- ZrMgIrIn (F-43m): ML-DFT (r2SCAN) predicted least direct gap slope with log volume -2.8 eV
- CuMnP4O12 (C2/c): ML-DFT (r2SCAN) predicted least direct gap slope with log volume 0.7 eV
- Zn5Co2O8 (Cm): ML-r²SCAN+U predicted least direct gap slope with log volume 0.8 eV
- K3YSc2Se6 (C2/m): ML-r²SCAN+rVV10 predicted least direct gap slope with log volume 1.2 eV
- NdSc(BO3)2 (R-3): ML-DFT (r2SCAN) (remark: 4f levels left out) predicted least direct gap slope with log volume -4.5 eV
- TaY2O6 (P1): ML-r²SCAN+U predicted least direct gap slope with log volume 1.1 eV
- Ba7Ag6Sn3Te2Se14S6 (P1): ML-r²SCAN+rVV10 predicted least direct gap slope with log volume 1.1 eV
- Pr2PdF4 (Pmmn): ML-DFT (r2SCAN) (remark: 4f levels left out) predicted least direct gap slope with log volume -0.3 eV